Surrogate-model predictions

ML-estimated r²SCAN+rVV10 predicts that Hf(0001) deposited on Li-terminated LiAlO₂(101) (remark: this method failed a lab check: a work of adhesion's change between two substrates) has a work of separation (WoS) of 1.5 J m⁻².